Crystal  Symmetry  Functional  Remark  ω_max(Γ) [cm^-1]
MgCuAsO₄  Cm  ML-DFT-r2SCAN  without LO-TO splitting  852
C30H10Eu4O26  P-1  ML-DFT-r2SCAN  without LO-TO splitting  3468
Sr2Ga2S5  Ima2  ML-DFT-r2SCAN  without LO-TO splitting  410
NiC2N4H2  Pnnm  ML-DFT-r2SCAN  without LO-TO splitting  3498
NbMnO₄  I4₁md  ML-r2SCAN+U  without LO-TO splitting  824
La₅Hf₆Ge₂Bi₅O₃₃  P1̄  ML-r2SCAN+U  without LO-TO splitting  773
SmCrOSe2  C2/m  ML-DFT-r2SCAN  without LO-TO splitting  517
Ag2CuZnF6  P21/c  ML-DFT-r2SCAN  without LO-TO splitting  501
UNiZn₂O₆  Fm3̄m  ML-r2SCAN+U  without LO-TO splitting  743
CoPdF₄  Cmmm  ML-r2SCAN+U  without LO-TO splitting  502
ordered GeTe₀.₇₅Se₀.₂₅  P2/c  ML-r2SCAN+rVV10  without LO-TO splitting  174
NbNd₂KO₆  C2/m  ML-DFT-HSE06  without LO-TO splitting  810